Approximate values from a learned model for real and hypothetical materials

A (110)-oriented surface of tetragonal AgInSe2 (silver indium selenide) (I-42d, No. 122) was studied in ML-RPBE, where its OOH adsorption energy (RPBE) equals 4.18 eV.

Within ML-r²SCAN+rVV10, melt-quenched amorphous Zn–Ga–In–W–O (20 at.% Zn, 10.6 at.% Ga, 9.3 at.% In, 2.5 at.% W and 57.5 at.% O) (remark: a learned potential made the glass) is found to have a material density of 5.98 g/cm3.

Within ML-r2SCAN, a single sulfur impurity atom in W is found to have an enthalpy of solution from the pure element of 2.77 eV.

Within ML-r2SCAN, orthorhombic Y3Au5Al6 intermetallic (Pmmn, No. 59) is found to have an enthalpy of formation of -0.79 eV per atom.

Within ML-r2SCAN, amorphous As73Ti21Nb6 oxide (remark: a learned potential made the glass) is found to have a DC dielectric constant of 11.8.

Within ML-r2SCAN, monoclinic CrTiVSe4 (chromium titanium vanadium selenide) (Cm, No. 8) (remark: without LO-TO splitting) is found to have a highest-frequency Γ mode without LO–TO splitting of 301 cm^-1.

Within ML-r²SCAN+rVV10 with HSE06 band edges, a film of orthorhombic gadolinium orthogallate (110) on hafnium oxide (001) [Pbca], coincidence cell 3 (remark: 4f levels left out) is found to have a VBM of GdGaO3 relative to HfO2 of 0.05 eV.

A (11-21)-oriented surface of hexagonal Pr3VO7 (praseodymium vanadium oxide) (P63, No. 173) was studied in an ML model of the study of adsorption in HSE06+D4 (starting from r²SCAN's structures), where its hydrogen adsorption energy E_ads at the HSE06-D4 level equals -0.94 eV.

amorphous La89Hf8Al3 oxide was studied in ML-r²SCAN+rVV10 (remark: a learned potential made the glass), where its formation energy relative to the pure elements equals -3.67 eV per atom.

the CdS0.75Te0.25/In0.5Al0.1875Ga0.3125As interface, coherently strained to (001)-oriented InP was studied in ML-HSE06+SOC (remark: this method failed a lab check), where its VBM of CdS0.75Te0.25 relative to In0.5Al0.1875Ga0.3125As equals -0.53 eV.

1L tin diselenide contacted by ruthenium(10-11) was studied in ML-r²SCAN+rVV10, where its unrelaxed separation energy per unit area equals 6.02 J m⁻².

Within ML-r2SCAN, a single platinum impurity atom in Au is found to have an enthalpy of solution from the pure element of 0.05 eV.